Machine-learning estimates, not calculations

compound	space group	case	theory	remark	result
α-quartz SiO2	P3221	Sr on Si's site next to interstitial Na	ML-estimated HSE06	-	complex binding energy for total charge +2 0.26 eV
monoclinic HfO2	P21/c	nearest-neighbor pair of yttrium replacing a hafnium atom and substitutional copper on the hafnium sublattice	surrogate HSE06	shallow levels aren't counted	-3/-4 thermodynamic level below the CBM 2.24 eV
baddeleyite (ZrO2)	-	In_Zr-Zn_Zr complex	ML-estimated HSE06	shallow levels aren't counted	transition level for +2/+1 relative to the VBM 0.18 eV
corundum (Al2O3)	-	Ga on Al's site next to Na on Al's site	ML-HSE06	-	energy gain upon Ga_Al(0) + Na_Al(-2) → Ga_Al–Na_Al(-2) 0.04 eV
C	Fd-3m	As on C's site next to interstitial Fe	ML-HSE06	-	pair binding energy for a Fermi level at the valence band's top -1.63 eV
InGaZnO4	P2/m	Be substituting for Zn immediately neighbouring a vacancy on the Zn sublattice, an ordered alloy	estimated HSE06	-	binding energy (Fermi level at the valence band's top) 0.36 eV
bulk 2H-WS2	-	0 state of As on interstitial sites	ML-predicted r2SCAN	-	diffusion barrier 0.83 eV
wurtzite AlN	P63mc	complex of germanium substituting for aluminum and molybdenum on the aluminum site	ML-estimated HSE06	shallow levels aren't counted	ε(0/-1) measured down from the conduction band edge 1.01 eV
3C-SiC	-	nearest-neighbor pair of a Na atom at an interstitial site and a Re atom occupying a C site	ML-HSE06	shallow levels aren't counted	location of ε(+4/+3) above the valence band edge 0.53 eV
wurtzite gallium nitride	-	complex formed by a substitutional Sr impurity at the Ga site and a vanadium interstitial defect	surrogate HSE06 hybrid DFT	-	pairing energy (Sr_Ga¹⁻ + vanadium_i²⁺ -> (Sr_Ga–vanadium_i)¹⁺, positive means attraction) 1.36 eV
silicon	-	Fe_i-Ni_i pair	surrogate HSE06	shallow levels aren't counted	E(+1/0) − E_VBM 0.74 eV
cassiterite (SnO2)	-	Mg-on-Sn substitution immediately neighbouring the Li-on-Sn substitution	surrogate HSE06	shallow levels aren't counted	transition level above valence band (0/-1) 1.01 eV
ZnTe	F-43m	nearest-neighbour pair of one Ta atom in place of a host Zn atom and Al at a site normally held by Zn	ML-predicted HSE06	-	binding energy (positive if they attract) (between neutral defects) 0.76 eV
rutile TiO2	P42/mnm	C at a site normally held by O in the first coordination shell of a single Cl atom replacing O	ML-HSE06	shallow levels aren't counted	+1/-1 ionization level above the VBM 2.6 eV
zinc-blende AlAs	-	single Ni interstitial as a nearest neighbour of Sc occupying one Al site	estimated HSE06	shallow levels aren't counted	+1/0 ionization level above the VBM 0.53 eV
beta-Si3N4	-	Zr substituting for Si as a nearest neighbour of substitutional Sn on the Si site	ML-estimated HSE06	-	neutral complex dissociation energy -0.09 eV